Machine-learning estimates, not calculations

## Pm-3m YZn(110) on F-43m AlAs(110)
ML-estimated r2SCAN+rVV10 results
remark: this method failed a lab check: work of separation
separation work: 1.81 J/m^2

## Y₆WO₁₂(11-20)/RbLuO₂(10-14)
ML-estimated r2SCAN+rVV10 results
separation work: 1.1 J/m^2

## Au(111)/ZrPtGe(100)
ML-estimated r2SCAN+rVV10 results
separation work: 3.42 J/m^2

## Os(0001) on SrO(001) (rock salt structure)
ML-estimated r2SCAN+rVV10 results
remark: this method failed a lab check: a work of adhesion's change between two substrates
ideal work of separation (W_sep): 1.02 J/m^2

## Fm-3m Ir(110) on Pcca BiGaO3(010)
ML-estimated r2SCAN+rVV10 results
remark: this method failed a lab check: work of separation
separation work: 0.96 J/m^2

## Sb(0001)/NaI(100)
ML-estimated r2SCAN+rVV10 results
remark: this method failed a lab check: work of separation
separation work: 0.2 J/m^2

## Fe₂B(001)/Ni(100)
ML-estimated r2SCAN+rVV10 results
separation work: 5.48 J/m^2

## SrNbO₃(010)/MnAl(001)
ML-estimated r2SCAN+rVV10 results
separation work: 3.11 J/m^2

## HoTl(110)/PtSi(101)
ML-estimated r2SCAN+rVV10 results
separation work: 2.81 J/m^2

## CaH₂(011)/As₂Te₃(001)
ML-estimated r2SCAN+rVV10 results
separation work: 0.55 J/m^2

## P21/m MoTe2(001) on Pn-3m Ag2O(110)
ML-estimated r2SCAN+rVV10 results
remark: this method failed a lab check: work of separation
separation work: 0.81 J/m^2

## W(110) on a Zr-terminated orthorhombic perovskite-type CaZrO₃(010) substrate
ML-estimated r2SCAN+rVV10 results
remark: this method failed a lab check: a work of adhesion's change between two substrates
ideal work of separation (W_sep): 1.98 J/m^2

## MoP(10-10)/CuBr(100)
ML-estimated r2SCAN+rVV10 results
remark: this method failed a lab check: work of separation
separation work: 0.91 J/m^2

## Ru₅Si₃(110)/SrTiO₃(110)
ML-estimated r2SCAN+rVV10 results
remark: this method failed a lab check: work of separation
separation work: 1.77 J/m^2

## CuSe₂(010)/MgPd(100)
ML-estimated r2SCAN+rVV10 results
separation work: 2.15 J/m^2

## LaCuO₃(01-12)/Cr(100)
ML-estimated r2SCAN+rVV10 results
separation work: 6.05 J/m^2

## PdP₂O₆(210)/CaZn₂P₂(10-11)
ML-estimated r2SCAN+rVV10 results
separation work: 1.36 J/m^2

## Fm-3m Al(100) on Cmcm ZrGe2(010)
ML-estimated r2SCAN+rVV10 results
separation work: 2.54 J/m^2

## Ca(111) on a N-terminated antiperovskite-type Ti₃AlN(111) substrate
ML-estimated r2SCAN+rVV10 results
remark: this method has passed no lab check, and failed one on pairs that react
ideal work of separation (W_sep): 2.2 J/m^2

## CdCl₂(0001)/RbDyS₂(10-14)
ML-estimated r2SCAN+rVV10 results
separation work: 0.29 J/m^2

## VH₂(111)/CdP₂(110)
ML-estimated r2SCAN+rVV10 results
remark: this method failed a lab check: work of separation
separation work: 0.77 J/m^2

## P6/mmm NbAu2(10-10) on I4/mcm Mo5Si3(110)
ML-estimated r2SCAN+rVV10 results
separation work: 4.49 J/m^2

## Ga(010) on NbB(010) (CrB structure)
ML-estimated r2SCAN+rVV10 results
remark: this method has passed no lab check, and failed one on pairs that react
ideal work of separation (W_sep): 3.35 J/m^2

## cubic CdSe(111)A/InAs(111)A
ML-estimated r2SCAN+rVV10 results
separation work: 0.83 J/m^2

## rhombohedral GeTe(11-20)/Sr₂NBr(10-14)
ML-estimated r2SCAN+rVV10 results
separation work: 0.85 J/m^2

## Rh₂P(100)/PdAs₂(100)
ML-estimated r2SCAN+rVV10 results
separation work: 3.42 J/m^2

## Cu(100)/Hf(10-10)
ML-estimated r2SCAN+rVV10 results
separation work: 3.74 J/m^2

## Hf₂S(0001)/NaCl(100)
ML-estimated r2SCAN+rVV10 results
remark: this method failed a lab check: work of separation
separation work: 0.45 J/m^2

## P63/mmc Co(10-11) on F-43m CuBr(110)
ML-estimated r2SCAN+rVV10 results
remark: this method failed a lab check: work of separation
separation work: 1.53 J/m^2

## AuZn(111)/InS(010)
ML-estimated r2SCAN+rVV10 results
remark: this method failed a lab check: work of separation
separation work: 1.14 J/m^2

## Nb₃Al₂C(100)/cubic GeTe(111)
ML-estimated r2SCAN+rVV10 results
remark: this method failed a lab check: work of separation
separation work: 2.16 J/m^2

## TaC(100)/TiB₂(0001)
ML-estimated r2SCAN+rVV10 results
separation work: 4.69 J/m^2